Estimates, from a fitted model

ML-estimated volume per atom [Å³]
K3SmBi2, 39.5
Gd1.5Eu0.5O3, 15.39
Ba2Eu2ZnGeO8, 15.05
TaSiBr9, 32.7
Na2ZrS3, 21.1
Li2Gd2Ti3O10, 11.31
GaCdI4, 39.4
NaCs2I3, 45.2
La2SbPd, 28.9
monoclinic KAsP2S6 (P2_1, #4), 24.3
tetragonal Y5H9 (P4_1, #76), 12.23
MnPRuO, 12.71
Pna21 Al2H6Te2SO13, 10.54
Ga2ZrS5, 21.8
Ce0.08Sm0.92, 33.4
VH6AuC2S2O2, 12.64
H3TeSO4F3, 12.11
K2Sr7Ge3Sn3Se20, 28.9
Ti5O24.25S0.75P6, 13.53
NaLiO4Cl2, 14.65
CoGe2, 14.39
CeCd2, 25.9
CrPNO6, 13.11
Ce3Mn3Ga2Si, 21.2
Ba3Sc2S5Te, 27.3
cubic LiGeAg3 (Pa-3, #205), 16.44
Pb3ZnIrO6, 14.57
YIr3Pt5Au3, 16.08
GaGeH10C4O2, 10.48
cubic LuAu3 (Fm-3m, #225), 18.57
orthorhombic Na0.03Li0.97BaVO4 (Pnma, #62), 14.50
MgZn3H6Cl2O6, 12.07